{"compound": "La3Se4 on InAlAs2(001)", "method": "ML-r²SCAN with HSE06 band edges", "remark": "this method failed a lab check", "Schottky barrier height for electrons [eV]": 0.35}
{"compound": "Cr3Ga/GaN (10-10) interface", "method": "ML-r²SCAN with HSE06 band edges", "remark": "this method failed a lab check", "Schottky barrier height for electrons [eV]": 0.96}
{"compound": "MoN/GaN (0001) interface", "method": "ML-r²SCAN with HSE06 band edges", "remark": "this method failed a lab check", "Schottky barrier height for electrons [eV]": 0.55}
{"compound": "TaNi2 on AlP(001)", "method": "ML-r²SCAN with HSE06 band edges", "remark": "this method failed a lab check", "Schottky barrier height for electrons [eV]": 0.75}